Calculated results with some random noise added

{"formula": "low quartz (SiO2)", "case": "Si vacancy adjacent to an interstitial H atom", "xc": "approximate DFT-HSE06", "complex binding energy (positive means attraction) for Fermi level at the valence band maximum [eV]": 1.85}
{"formula": "β-Ga2O3", "sg": "C2/m", "case": "N dopant on an O site adjacent to a Zn dopant on a Ga site", "xc": "approximate DFT-HSE06", "remark": "N_O–Zn_Ga(+6) is lower with its parts further apart; N_O–Zn_Ga(+6) may not be converged", "complex binding energy (positive means attraction) for N_O (q = +4) + Zn_Ga (q = +1) + h⁺ → (N_O-Zn_Ga) (q = +6) [eV]": 1.53}
{"formula": "4H-SiC", "case": "Be dopant on a Si site adjacent to a Mg dopant on a Si site", "xc": "approximate DFT-HSE06", "complex binding energy (positive means attraction) for Be_Si (q = -2) + Mg_Si (q = -1) → (Be_Si-Mg_Si) (q = -3) [eV]": 0.01}
{"formula": "wurtzite GaN", "sg": "P63mc", "case": "Ca on Ga's site next to Mn on Ga's site", "xc": "approximate DFT-HSE06", "complex binding energy (positive means attraction) for Ca_Ga (q = 0) + Mn_Ga (q = +1) → (Ca_Ga-Mn_Ga) (q = +1) [eV]": 1.29}
{"formula": "monoclinic HfO2", "sg": "P21/c", "case": "interstitial O next to interstitial O", "xc": "approximate DFT-HSE06", "complex binding energy (positive means attraction) for Fermi level at the host's own trapped hole's level [eV]": -1.26}
{"formula": "rhombohedral LaAlO3", "sg": "R-3c", "case": "Ca dopant on a La site adjacent to an Al vacancy", "xc": "approximate DFT-HSE06", "remark": "the host may rearrange around Ca_La–v_Al(+1); a lower state of Ca_La–v_Al(+1) may be missing; the host may rearrange around v_Al(+2); a lower state of v_Al(+2) may be missing", "complex binding energy (positive means attraction) for Ca_La (q = -1) + V_Al (q = +2) → (Ca_La-V_Al) (q = +1) [eV]": 1.33}
{"formula": "C", "sg": "Fd-3m", "case": "Ge at a substitutional site adjacent to Mg at a substitutional site", "xc": "approximate DFT-HSE06", "complex binding energy (positive means attraction) for Ge_C (q = 0) + Mg_C (q = 0) → (Ge_C-Mg_C) (q = 0) [eV]": 2.27}
{"formula": "2H-AlN", "case": "Zn dopant on an Al site adjacent to a Zr dopant on an Al site", "xc": "approximate DFT-HSE06", "complex binding energy (positive means attraction) for Zn_Al (q = -1) + Zr_Al (q = +1) → (Zn_Al-Zr_Al) (q = 0) [eV]": -0.03}
{"formula": "HfZrO4", "sg": "Pc", "case": "Al dopant on a Hf site adjacent to an Y dopant on a Zr site, an ordered alloy", "xc": "approximate DFT-HSE06", "remark": "the host may rearrange around Al_Hf–Y_Zr(0)", "complex binding energy (positive means attraction) for neutral pair from neutral constituents [eV]": 1.36}
{"formula": "alpha-Al2O3", "sg": "R-3c", "case": "Ca on Al's site next to Zr on Al's site", "xc": "approximate DFT-HSE06", "complex binding energy (positive means attraction) for Ca_Al (q = -1) + Zr_Al (q = 0) → (Ca_Al-Zr_Al) (q = -1) [eV]": 0.36}
{"formula": "baddeleyite (ZrO2)", "case": "Mg dopant on a Zr site adjacent to an interstitial H atom", "xc": "approximate DFT-HSE06", "complex binding energy (positive means attraction) for Mg_Zr (q = -2) + H_i (q = -1) → (Mg_Zr-H_i) (q = -3) [eV]": 0.23}
{"formula": "anatase TiO2", "case": "O vacancy adjacent to an interstitial H atom", "xc": "approximate DFT-HSE06", "remark": "the atom fills the vacancy", "complex binding energy (positive means attraction) for neutral pair from neutral constituents [eV]": 1.11}
{"formula": "molybdenite (MoS2)", "sg": "P63/mmc", "case": "Cl dopant on a S site adjacent to a P dopant on a S site", "xc": "approximate DFT-HSE06", "complex binding energy (positive means attraction) for Fermi level in the middle of the gap [eV]": 0.44}
{"formula": "cubic In2O3", "case": "Ge dopant on an In site adjacent to a Mg dopant on an In site", "xc": "approximate DFT-HSE06", "complex binding energy (positive means attraction) for Fermi level at the conduction band minimum [eV]": 0.82}
{"formula": "zircon-type HfSiO4", "case": "Y dopant on a Hf site adjacent to an O vacancy", "xc": "approximate DFT-HSE06", "complex binding energy (positive means attraction) for Y_Hf (q = -1) + V_O (q = -2) → (Y_Hf-V_O) (q = -3) [eV]": -0.67}
{"formula": "diamond cubic Si", "case": "Pt at a substitutional site adjacent to an interstitial O atom", "xc": "approximate DFT-HSE06", "complex binding energy (positive means attraction) for Fermi level at the conduction band minimum [eV]": 0.65}
{"formula": "InGaZnO4", "sg": "P2/m", "case": "Al dopant on a Zn site adjacent to a F dopant on an O site, an ordered alloy", "xc": "approximate DFT-HSE06", "complex binding energy (positive means attraction) for Al_Zn (q = +1) + F_O (q = +1) → (Al_Zn-F_O) (q = +2) [eV]": -0.68}
{"formula": "cubic Sc2O3", "case": "Mg dopant on a Sc site adjacent to an interstitial H atom", "xc": "approximate DFT-HSE06", "complex binding energy (positive means attraction) for Fermi level in the middle of the gap [eV]": 0.47}
{"formula": "β-Si3N4", "case": "Hf dopant on a Si site adjacent to an interstitial O atom", "xc": "approximate DFT-HSE06", "complex binding energy (positive means attraction) for Fermi level at the valence band maximum [eV]": 0.83}
{"formula": "Cu2O", "sg": "Pn-3m", "case": "Na on Cu's site next to interstitial H", "xc": "approximate DFT-HSE06", "complex binding energy (positive means attraction) for Fermi level at the valence band maximum [eV]": 0.31}
{"formula": "rutile SnO2", "sg": "P42/mnm", "case": "Nb dopant on a Sn site adjacent to a Sn vacancy", "xc": "approximate DFT-HSE06", "remark": "the host may rearrange around Nb_Sn–v_Sn(0); Nb_Sn–v_Sn can rearrange into a lower defect; v_Sn(0) can rearrange into a lower defect; the host may rearrange around v_Sn(0); v_Sn can rearrange into a lower defect", "complex binding energy (positive means attraction) for neutral pair from neutral constituents [eV]": 2.97}
{"formula": "rocksalt MgO", "case": "N dopant on an O site adjacent to a Mg vacancy", "xc": "approximate DFT-HSE06", "remark": "N_O–v_Mg(+5) may not be converged; N_O–v_Mg can rearrange into a lower defect; N_O(+4) may not be converged", "complex binding energy (positive means attraction) for N_O (q = +4) + V_Mg (q = +1) → (N_O-V_Mg) (q = +5) [eV]": 5.55}
{"formula": "hexagonal BN", "case": "Al dopant on a B site adjacent to an Al dopant on a B site", "xc": "approximate DFT-HSE06", "remark": "Al_B–Al_B(0) has rearranged away from the named sites", "complex binding energy (positive means attraction) for Al_B (q = 0) + Al_B (q = 0) → (Al_B-Al_B) (q = 0) [eV]": 0.35}